Estimates, from a fitted model

Columns: ML-estimated highest optical phonon frequency [cm⁻¹]; ML-estimated bulk modulus [GPa]
InC, 745, 98
SiC$_{0.99}$N$_{0.01}$, 884, 218
Nb$_7$Mg$_8$S$_{22}$, 420, 68
FeMg$_3$Rb$_{10}$H$_{19}$, 1321, 17.3
NaZnAl$_3$H$_{12}$, 2014, 16.3
K$_9$V$_2$Cs$_3$, 181, 4.10
KNaPtC2 [P-3m1], 1805, 41.6
In$_{0.86}$Pb$_{0.14}$, 110, 38.7
TiK3Cs2H3F12, 1409, 18.7
VTe$_4$Au$_3$, 265, 30.5
RhN$_{0.455}$C$_{0.455}$, 1176, 206
MnTiO$_4$, 778, 161
InVSO$_7$, 1289, 33.5
Al2VGaH2N4, 1846, 117
CaIr0.8Rh0.2O3, 683, 170
NaGaCl3 [I4/mcm], 359, 16.7
Re$_2$Mn$_2$H$_2$SeO$_{12}$, 1652, 43.0
Zr$_3$Sb$_4$, 231, 90
ErAsS$_4$, 435, 42.7
iron monoantimonide, 255, 84
trigonal bismuth monosulfide [#164], 241, 40.9
Si$_5$Ag$_{12}$O$_{16}$, 977, 90
Zn$_7$SmS$_{12}$, 399, 60
MnS$_{0.98}$O$_{0.02}$, 296, 61